InAl3Sb4 in P-43m, point defect Sb_In
functional: ML-r2SCAN+rVV10 with HSE06 band edges
remark: further charges may be stable
trap level Et − Ev (+1/0): 0.89 eV

ZnCoMnF6 in P-31c
functional: ML-r2SCAN+U
ΔHf: -2.61 eV/atom

TaB2 on 3C-SiC(001)
functional: ML-r2SCAN with HSE06 band edges
remark: this method failed a lab check
ΦBn: 0.51 eV

Ba2IrO4 in P21/c
functional: ML-DFT (r2SCAN)
hole mass: 17.9 m0

P-3m1 La2O2S(0001) on F-43m InP(110)
functional: ML-r2SCAN+rVV10
remark: this method failed a lab check
interface separation energy: 0.67 J/m^2

InAs0.3125P0.6875/AlP0.375Sb0.625 grown on GaSb(001)
functional: ML-HSE06 + spin-orbit coupling
remark: this method failed a lab check
valence band discontinuity ΔEv (positive if higher in InAs0.3125P0.6875): -0.23 eV

double-layer GeAsSe
functional: ML-r2SCAN+rVV10
remark: this method failed a lab check
separation work: 0.272 J/m^2

amorphous Si87Ge13 oxynitride with 84% N
functional: ML-r2SCAN+rVV10
remark: a learned potential made the glass
formation energy: -1.20 eV/atom

In(101) in contact with B-terminated TiB2(0001)
functional: ML-r2SCAN+rVV10
remark: this method failed a lab check
work of interfacial separation per unit area: 2.42 J/m^2

ScGe2TaO8 in I-4m2, (114) face
functional: ML-DFT (r2SCAN)
surface energy: 1.22 J/m^2

Pb3SnTe4 in P4/mmm, (110) surface, from the bulk band edges
functional: ML-r2SCAN+rVV10
ionisation energy: 4.17 eV

La2Sc4SnAs5P3 in Cmmm
functional: ML-r2SCAN+rVV10
bulk modulus B: 85 GPa

W in Im-3m, dilute Ca solute
functional: ML-DFT (r2SCAN)
solution energy referenced to the solute's elemental chemical potential: 3.91 eV

scandium(II) oxide in Pm-3m, (100) face
functional: ML-RPBE
DFT (RPBE) adsorption energy for O*: -2.92 eV

amorphous As11Ge8Se58S23
functional: ML-r2SCAN+D3
remark: a learned potential made the glass
estimated bandgap without tail states: 1.83 eV

La3Ti on amorphous ZrO2
functional: ML-DFT (r2SCAN)
remark: a learned potential made the glass
work of separation with slabs frozen at the interface geometry: 3.92 J/m^2